Predictions of a model fitted to DFT for real and hypothetical materials.

At the ML-DFT-PBEsol level, boron phosphide (BP) [#216] shows a ΔHf of -0.43 eV per atom.